At the ML-DFT-r2SCAN level, Pd2ZnP (Pmc21) shows a magnetic moment per atom of 0.000 μB/atom.

At the ML-r²SCAN+rVV10 level, RaGdCuSe3 (#63) shows a magnetic moment per atom of 0.000 μB/atom.

At the ML-DFT-r2SCAN level, ZnMg2Si3N6 (#5) shows a magnetic moment per atom of 0.000 μB/atom.

At the ML-r²SCAN+rVV10 level, Ni3VSe3S (#160) shows a magnetic moment per atom of 0.226 μB/atom.

At the ML-DFT-r2SCAN level, Ba5Ag2Zn (#140) shows a magnetic moment per atom of 0.049 μB/atom.

According to ML-r²SCAN+rVV10, C13H18N4O3 (#15) has a magnetic moment per atom of 0.000 μB/atom.

According to ML-DFT-r2SCAN, Y4Ga5NiBiAu3 (#65) has a magnetic moment per atom of 0.000 μB/atom.

At the ML-DFT-r2SCAN level, Ni8Pt2Sn (#12) shows a magnetic moment per atom of 0.461 μB/atom.

According to ML-DFT-r2SCAN, InNb3O6 (#63) has a magnetic moment per atom of 0.000 μB/atom.

At the ML-DFT-r2SCAN level, Mg2PtGa8 (#123) shows a magnetic moment per atom of 0.000 μB/atom.

According to ML-DFT-r2SCAN, ScTh3C3Sb (P4/mmm) has a magnetic moment per atom of 0.000 μB/atom.

According to ML-DFT-HSE06, ZnInTlAs2Se (#8) has a magnetic moment per atom of 0.000 μB/atom.